Surrogate-model predictions

estimated HSE gives N on O's site next to Zn on Si's site in α-quartz SiO2 [P3221] (remark: shallow levels aren't counted) a donor level (+/0) above Ev of 1.9 eV.
ML-predicted HSE gives the complex formed by a potassium interstitial defect and a titanium-for-hafnium substitution in monoclinic hafnia a pairing energy (Ti_Hf⁺ + Kᵢ⁺ -> (Ti_Hf–Kᵢ)²⁺, energy released on pairing) of 0.36 eV.
estimated r²SCAN gives oxygen diffusing interstitially in wurtzite gallium nitride [P6₃mc] (doubly negative) a migration barrier of 2.09 eV.
estimated HSE gives the complex formed by a tantalum-for-aluminum substitution and a barium-for-aluminum substitution in sapphire (aluminum oxide) (remark: shallow levels aren't counted) a double donor level (2+/+) above Ev of 0.79 eV.
estimated HSE gives Ca on In's site next to interstitial H in bixbyite In2O3 [Ia-3] a pairing energy (neutral pair from neutral constituents, energy released on pairing) of 2.73 eV.
estimated HSE gives the complex formed by a native nitrogen interstitial and a carbon-for-aluminum substitution in w-aluminum nitride (remark: shallow levels aren't counted) a double donor level (2+/+) above Ev of 1.25 eV.
ML-predicted HSE predicts that the complex formed by a zirconium-for-gallium substitution and a molybdenum-for-gallium substitution in monoclinic gallium(III) oxide (remark: shallow levels aren't counted) has a triple donor level (3+/2+) above Ev of 1.7 eV.
ML-predicted HSE predicts that the complex formed by a tungsten-for-zirconium substitution and a germanium-for-zirconium substitution in monoclinic zirconium dioxide [P2₁/c] has a pairing energy (Ge_Zr²⁻ + W_Zr⁰ -> (Ge_Zr–W_Zr)²⁻, energy released on pairing) of 0.09 eV.